Estimates, from a fitted model

For each compound: ML-estimated enthalpy of formation ΔH_f [eV/atom]; ML-estimated Debye characteristic temperature [K]; ML-estimated modulus of elasticity [GPa]; ML-estimated atomic volume [Å³]; ML-estimated bulk modulus [GPa]
Yb$_2$Be$_2$SiO$_7$ | -3.43 563 236 10.41 172
K$_2$Te$_2$O$_5$ | -1.53 233 36.2 18.71 25.0
Sm$_2$Si$_2$Se$_7$ | -1.30 218 53 25.7 42.9
MgN$_6$ | 0.21 390 47.6 13.28 32.8
FeSeO$_4$ | -1.18 369 82 13.06 55
PdNi$_2$ [No. 61] | -0.04 370 183 12.33 183
Rb$_2$BaCdCl$_6$ | -2.22 181 27.6 30.9 23.1
Rh$_3$Se | -0.15 310 166 14.91 187
PtF2 | -1.22 224 64 13.64 106
DyCoNi | -0.32 250 110 15.77 110
Ag$_{2.6}$Cl$_6$K$_{0.4}$Y | -1.59 155 20.5 25.3 24.6
BiSe0.1S0.9I | -0.40 136 30.5 30.2 23.6
NiIn4Ta | -0.15 232 119 20.0 94
CeNiSn$_2$ | -0.67 246 102 22.6 82
Fe$_3$Cl$_7$ | -1.15 215 31.9 22.5 22.0
Sr3O4 [P42/mbc] | -2.72 374 106 16.43 87